Estimates only: a machine-learned model predicted what each named method would give, and no value below is a calculation or measurement. Some random noise has been added.

Modelling the B interstitial held at the Bi3V cluster in germanium with surrogate HSE06 hybrid DFT, one finds that the neutral-interstitial binding energy is 2.5 eV.
With exchange and correlation described by surrogate r2SCAN meta-GGA, the segregation energy (negative when the best interface site is more stable than a site inside the semiconductor) for the Pt (fcc)/Si (111) interface with Ga on the Si sublattice (remark: an idealized interface) is -1.6 eV.
Next is a complex of a Li-on-Ge substitution and a Pt-on-Si substitution in zinc-blende SiGe (ordered alloy phase), where surrogate HSE06 hybrid DFT puts the binding energy Eb (positive means attraction) for neutral defects at 2.34 eV.
The value we adopt for the surrogate r2SCAN+rVV10 relaxed work of separation of a layer of Al (111) on a substrate of B-ended VB2 (0001) (aluminium diboride type) with Mn impurities at 3.2e14 cm⁻² sandwiched between them (remark: this method has passed no lab check, and failed one on pairs that react) is 3.1 J m⁻².
Based on surrogate r2SCAN meta-GGA, the work of adhesion (energy per area to part the interface into relaxed surfaces, leaving the impurity where the energy is lower) for the Pt (111)-on-SrF2 (110) (fluorite type) interface carrying 2.8e14 atoms/cm² of C (remark: not checked against measurements) is estimated at about 0.3 J m⁻².
In this work, the E_bind (neutral defects, > 0 is attractive) for a vacancy of N next to Te on N's site in wurtzite GaN (P63mc) at the surrogate HSE06 hybrid DFT level is about 1.0 eV.
The surrogate r2SCAN meta-GGA functional places the dopant segregation energy (best interface site relative to the semiconductor interior, negative if the interface is preferred) for Ge occupying one Si site where amorphous Ba0.8La0.2O1.1 meets Si (100) (remark: an idealized interface; a learned potential made the glass) at 0.1 eV.
